Surrogate-model predictions

ML-predicted r²SCAN+rVV10 run on P42/mnm Bi2MgO6(100) on Pm-3m CsPbF3(100) finished: W_sep = 0.62 J/m^2
ML-predicted r²SCAN+rVV10 run on Fm-3m ScAs (100) on a P6_3/mmc Cd (0001) substrate finished: W_sep = 0.79 J/m^2
ML-predicted r²SCAN+rVV10 run on Pm-3m ZrRu (111) on a R-3m RbDyO2 (10-14) substrate (remark: this method failed a lab check: work of separation) finished: W_sep = 1.62 J/m^2
ML-predicted r²SCAN+rVV10 run on Fm-3m ThN (100) on a C2/m Ta2Te3 (20-1) substrate finished: W_sep = 1.3 J/m^2